Machine-learning estimates, not calculations

crystal; space group; system; method; remark; result
wurtzite AlN; -; interstitial C adjacent to a single B atom replacing Al; ML-predicted HSE06; shallow levels aren't counted; energy of the -1/-2 transition below the conduction band bottom 1.52 eV
zinc-blende ZnSe; -; Se substituting for Zn immediately neighbouring the Ba_Zn substitutional defect; estimated HSE06; shallow levels aren't counted; E_C − ε(+1/0) 1.93 eV
zircon, ZrSiO4; -; interstitial H next to interstitial Na; estimated HSE06; shallow levels aren't counted; charge transition level (0/-2) below the conduction band minimum 0.15 eV
4H-SiC; -; complex of Al at a C site and substitutional P on the C sublattice; estimated HSE06; shallow levels aren't counted; E_C − ε(+1/0) 2.01 eV
hafnon, HfSiO4; -; Ga_Si-Ti_Si complex; surrogate HSE06; shallow levels aren't counted; distance of the 0/-1 level below the conduction band 6.38 eV
germanium; -; complex of a S atom occupying a Ge site and a C interstitial; ML-HSE06; shallow levels aren't counted; ε(+1/0) measured down from the conduction band edge 0.74 eV
sinoite (Si2N2O); -; Y-on-Si substitution in the first coordination shell of Mg on the Si sublattice; estimated HSE06; shallow levels aren't counted; -1/-2 thermodynamic level below the CBM 4.4 eV
hexagonal La2O3; P-3m1; nearest-neighbour pair of the Sc_La substitutional defect and one P atom in place of a host O atom; ML-HSE06; shallow levels aren't counted; depth of the +3/+1 level below the CBM 2.76 eV